Every entry in this file is a machine-learned estimate of what the listed functional would return, not a calculated or measured result. Some random noise has been added.

This section concerns TiN(001)/tungsten carbide-type TaN(10-10) with 14.2 atoms/nm² of N between film and substrate (remark: not checked against measurements), whose relaxed interfacial work of separation in surrogate r2SCAN is 0.0 J/m².
The surrogate HSE06 value of the interstitial binding energy (relative to the existing neutral cluster and a distant neutral interstitial, positive if bound) for the defect in Ge made by adding an extra Cl atom between lattice sites to a complex of one vacancy and four Mg on adjoining lattice sites is 5.5 eV.
Within surrogate HSE06, the binding energy for one Hf atom in an interstitial position directly beside the Hf interstitial in germanium (remark: all defects neutral) comes to 1.8 eV.
Within surrogate HSE06, the neutral-pair binding energy for a complex of the Y monovacancy and substitutional C on the O site at nearest-neighbour separation in Y2O3 comes to 4.9 eV.
The pair stabilization energy (energy saved by combining two neutral defects into a neutral complex) that surrogate HSE06 assigns to the Co_Si substitutional defect and one P atom in place of a host Ge atom on neighbouring sites in SiGe, ordered as zinc blende (the real alloy is random) is 2.0 eV.
The surrogate HSE06 result for the interstitial trapping energy (energy before capture minus energy after, neutral charge states throughout) of the defect in silicon made by adding interstitial Fe to a single P3V defect is 3.39 eV.
Using surrogate r2SCAN, we find that the relaxed work of separation (cost per unit area of detaching the film, with the impurity on the more favourable face) for the Ru(0001)/C-ended WC(0001) (tungsten carbide structure) boundary decorated with H at 5.5 atoms per nm² (remark: not checked against measurements) is 3.9 J/m².
The surrogate HSE06 neutral-pair binding energy for the Ag-on-Ge substitution paired with the Ni_i defect at nearest-neighbour distance in germanium is about 1.29 eV.
